Surrogate-model predictions

* monoclinic ZrO2, 1NN complex of substitutional In on the Zr site with interstitial Cl: surrogate HSE06 binding energy, neutral complex from neutral partners 2.42 eV
* CaF2 [Fm-3m], interstitial Cu in the first coordination shell of As substituting for Ca: ML-HSE06 binding energy (positive if they attract) (As_Ca(-3) + Cu_i(-1) → As_Ca–Cu_i(-4)) 1.43 eV
* bulk 2H-WSe2, one Ni atom in an interstitial position adjacent to Ga occupying one W site: ML-predicted HSE06 binding energy (attraction positive) for Ga_W(-2) + Ni_i(+1) → Ga_W–Ni_i(-1) 1.2 eV
* zinc-blende GaAs, Ba on the Ga site paired with a Te_As substitution: surrogate HSE06 stabilization energy of the pair in Ba_Ga(-1) + Te_As(+1) → Ba_Ga–Te_As(0) 0.45 eV
* C [Fd-3m], missing carbon atom paired with a copper interstitial: ML-estimated HSE06 binding energy for E_F pinned at the conduction band's bottom 6.2 eV
* InGaZnO4 [P2/m], Te_O-Zn_O complex, an ordered alloy: ML-predicted HSE06 (remark: shallow levels aren't counted) transition level above valence band (0/-1) 2.81 eV
* Hf0.5Zr0.5O2 in hafnia's polar orthorhombic form, with Hf and Zr in alternate (001) planes, one P atom in place of a host Hf atom directly beside an extra Be atom between lattice sites: surrogate HSE06 (remark: shallow levels aren't counted) energy of the -1/-3 transition above the valence band top 4.99 eV
* 4H-SiC [P63mc], Co_i-N_i complex: ML-HSE06 (remark: shallow levels aren't counted) transition level for +1/0 relative to the VBM 1.51 eV
* wurtzite AlN [P63mc], Ti_Al-Cl_i pair: ML-estimated HSE06 (remark: shallow levels aren't counted) ε(+2/+1) measured down from the conduction band edge 3.33 eV
* silicon, Ag on Si's site next to B on Si's site: ML-HSE06 energy gain upon Ag_Si(+1) + B_Si(-1) → Ag_Si–B_Si(0) 0.64 eV
* SiGe [F-43m], S(i) in charge state -2, ordered zinc-blende: estimated r2SCAN migration barrier 1.26 eV
* α-quartz SiO2, Ca replacing a Si atom paired with Sn replacing a Si atom: ML-predicted HSE06 stabilization energy of the pair in Ca_Si(-1) + Sn_Si(0) → Ca_Si–Sn_Si(-1) 0.34 eV
* monoclinic HfO2, Cu on Hf's site next to N on O's site: surrogate HSE06 (remark: shallow levels aren't counted) 0/-2 level below the conduction band minimum 3.12 eV
* ZnTe, Zr_Zn-V_Zn pair [-2], zinc-blende: surrogate r2SCAN long-range migration barrier 1.52 eV
* hexagonal BN, single F interstitial paired with the B monovacancy at nearest-neighbour distance: ML-estimated HSE06 (remark: shallow levels aren't counted) +1/0 ionization level above the VBM 0.83 eV
* InP [F-43m], interstitial Ru in charge state 0, zinc-blende: estimated HSE06 kinetic barrier to long-range diffusion 1.01 eV
* bulk 2H-WS2, Cl_S-Zr_W complex: estimated HSE06 (remark: shallow levels aren't counted) position of the 0/-1 level above the VBM 0.08 eV
* Ti [P63/mmc], S_Ti with a neighbouring V_Ti, hcp: ML-estimated r2SCAN migration barrier 1.19 eV
* α-Al2O3, O_i interstitial beside a Be_Al substitution: surrogate HSE06 (remark: shallow levels aren't counted) +2/+1 ionization level above the VBM 0.5 eV
* HfSiO4 [I41/amd], P substituting for Si directly beside a single Y atom replacing Si: estimated HSE06 (remark: shallow levels aren't counted) (+2/+1) level measured from the valence band maximum 0.38 eV
* rhombohedral perovskite LaAlO3, B on La's site next to Cu on La's site: surrogate HSE06 (remark: shallow levels aren't counted) E(-2/-4) − E_VBM 4.71 eV
* rutile SnO2, Sr on Sn's site next to W on Sn's site: surrogate HSE06 energy gain upon Sr_Sn(0) + W_Sn(+2) → Sr_Sn–W_Sn(+2) 0.76 eV
* Ge-I, Lu atom occupying a Ge site next to Zn at a Ge site: estimated HSE06 binding energy (positive if they attract) (Fermi level at the valence band's top) 1.3 eV
* wurtzite GaN [P63mc], interstitial N and Be at an interstitial site side by side: ML-estimated HSE06 neutral-state association energy 3.25 eV
* cubic Y2O3 [Ia-3], C_i-Cl_i complex: estimated HSE06 binding energy with pair and constituents neutral 1.31 eV
* In0.5Ga0.5As, with In and Ga in alternate (001) planes (the real alloy is mostly random), C_As-Li_i pair: estimated HSE06 complex binding energy with E_F at mid-gap 0.33 eV
* quartz-type GeO2, Li_Ge-Cr_i pair: ML-estimated HSE06 (remark: shallow levels aren't counted) +2/+1 transition level relative to the CBM (downward) 5.07 eV
* bixbyite In2O3, Se on O's site next to Y on In's site: ML-estimated HSE06 (remark: shallow levels aren't counted) (+6/+4) level measured from the valence band maximum 0.49 eV
* zinc-blende GaP, H at an interstitial site next to Mn at an interstitial site: ML-predicted HSE06 (remark: shallow levels aren't counted) thermodynamic 0/-1 level above the valence band 2.07 eV
* β-Ga2O3, K in place of one Ga atom paired with Zn substituting for Ga: estimated HSE06 binding energy associated with K_Ga(0) + Zn_Ga(0) → K_Ga–Zn_Ga(0) 0.78 eV
* hexagonal La2O3 [P-3m1], nearest-neighbour configuration of one C atom in place of a host La atom and C at a site normally held by La: estimated HSE06 complex binding energy for total charge -4 2.57 eV
* β-Si3N4, interstitial Be atom as a nearest neighbour of the Mn interstitial: ML-HSE06 (remark: shallow levels aren't counted) +3/+2 level below the conduction band minimum 4.28 eV